formula  space group  functional  reflectance at a wavelength of 650 nm [%]
Ni15B2Rh2W2  Pbam, No. 55  ML-r2SCAN meta-GGA  65.7
intermetallic Ca3Mg2  P4/mbm, No. 127  ML-r2SCAN meta-GGA  84.0
intermetallic Ti4V4Mo3  P4/m, No. 83  ML-r2SCAN meta-GGA  58.6
Sc2Pd4Al3  C2/m  ML-r2SCAN meta-GGA  56.0
YCo2As2  P4/nmm  ML-r2SCAN meta-GGA  46.6
intermetallic Ti5TaIr6  Immm, No. 71  ML-r2SCAN meta-GGA  57.4
NaBi6Se8  R-3  ML-r2SCAN meta-GGA  41.0
intermetallic Co3Cr4  I4/mmm, No. 139  ML-r2SCAN meta-GGA  59.0
intermetallic ZrFe6Pd  P4/mmm, No. 123  ML-r2SCAN meta-GGA  60.7
LaRuRhH2 (lanthanum ruthenium rhodium hydride)  C2/c, No. 15  ML-r2SCAN meta-GGA  53.9
intermetallic Ba4NiGa3  Pmm2, No. 25  ML-r2SCAN meta-GGA  47.5
Ba4Si3PS2  P42/mmc  ML-r²SCAN+rVV10  26.9
InHf4N5 (indium hafnium nitride)  P-4m2, No. 115  ML-r2SCAN meta-GGA  62.5
GeVSe3  P21/m  ML-r2SCAN meta-GGA  37.0
intermetallic Sr3Ru2Pt3  Cmcm, No. 63  ML-r2SCAN meta-GGA  51.2
La2Ga2TeNb  P4mm, No. 99  ML-r²SCAN+rVV10  47.4
La2Co3ZnGe4  P-4m2  ML-r2SCAN meta-GGA  47.5
intermetallic Er4InGa2  P4mm, No. 99  ML-r2SCAN meta-GGA  56.5
intermetallic Zr4Ir3Au  Pmm2, No. 25  ML-r2SCAN meta-GGA  53.1
intermetallic YMg5Zn  Cmcm, No. 63  ML-r2SCAN meta-GGA  74.1
intermetallic Ti5RePd4  P4/mmm, No. 123  ML-r2SCAN meta-GGA  53.5
intermetallic Mg3ZnSn  Cmcm, No. 63  ML-r²SCAN+rVV10  75.1
SmCo2Ga  Pnma  ML-r2SCAN meta-GGA  57.6
Cr7As  Fm-3m  ML-r2SCAN meta-GGA  54.0